Values estimated by a neural network for materials that may not exist (not simulated directly):

amorphous SiO2/HfO2 stack with an oxide layer whose cations are 75% tantalum and 25% cerium
functional: ML-r2SCAN
remark: a learned potential made the glass; this method failed a lab check; the HfO2 is largely crystalline
V_th shift: -0.384 V

amorphous SiO2/HfO2 with an oxide layer of 75% Al and 25% C
functional: ML-r2SCAN
remark: a learned potential made the glass; this method failed a lab check; the HfO2 is largely crystalline
V_th shift: 0.085 V

stack with Nb oxide between amorphous SiO2 and amorphous HfO2 at a coverage of 3.6×10¹⁴ cations/cm²
functional: ML-r2SCAN
remark: a learned potential made the glass; this method failed a lab check; the HfO2 is largely crystalline
V_th shift: -0.238 V

amorphous SiO2/HfO2 stack with an oxide layer whose cations are 75% protactinium and 25% yttrium
functional: ML-r2SCAN
remark: a learned potential made the glass; this method failed a lab check; the HfO2 is largely crystalline
V_th shift: -0.178 V

amorphous SiO2/HfO2 stack with an oxide layer whose cations are 75% thorium and 25% zirconium
functional: ML-r2SCAN
remark: a learned potential made the glass; this method failed a lab check; the HfO2 is largely crystalline
V_th shift: -0.334 V

amorphous SiO2/HfO2 stack with an oxide layer whose cations are 75% calcium and 25% lutetium
functional: ML-r2SCAN
remark: a learned potential made the glass; this method failed a lab check; the HfO2 is largely crystalline
V_th shift: -0.737 V

amorphous SiO2/HfO2 stack with an oxide layer whose cations are 50% barium and 50% tantalum
functional: ML-r2SCAN
remark: a learned potential made the glass; this method failed a lab check; the HfO2 is largely crystalline
V_th shift: -0.784 V

amorphous SiO2/HfO2 with an oxide layer of 50% Ca and 50% Ga
functional: ML-r2SCAN
remark: a learned potential made the glass; this method failed a lab check; the HfO2 is largely crystalline
V_th shift: -0.456 V

amorphous SiO2/HfO2 stack with an oxide layer whose cations are 75% lutetium and 25% ytterbium
functional: ML-r2SCAN
remark: a learned potential made the glass; this method failed a lab check; the HfO2 is largely crystalline
V_th shift: -0.256 V

amorphous SiO2/HfO2 stack with an oxide layer whose cations are 50% silver and 50% scandium
functional: ML-r2SCAN
remark: a learned potential made the glass; this method failed a lab check; the HfO2 is largely crystalline
V_th shift: -0.736 V

amorphous SiO2/HfO2 with an oxide layer of 75% Po and 25% Pr
functional: ML-r2SCAN
remark: a learned potential made the glass; this method failed a lab check; the HfO2 is largely crystalline
V_th shift: -0.804 V

amorphous SiO2/HfO2 with an oxide layer of 75% Dy and 25% Ac
functional: ML-r2SCAN
remark: a learned potential made the glass; this method failed a lab check; the HfO2 is largely crystalline
V_th shift: -0.445 V